According to ML-HSE06, CuNa2As [Cmcm] has a predicted electronic band gap of 1.22 eV.
According to ML-HSE06, Al4GeSiSe2 [I-42m] has a predicted electronic band gap of 1.57 eV.
At the ML-HSE06 level, PdGd2NiO5 [P4/mbm] shows a predicted electronic band gap of 2.85 eV.
At the ML-DD-r2SCANH with spin-orbit coupling level, TiBa2SiP4 [C2/c] shows a predicted electronic band gap of 1.41 eV.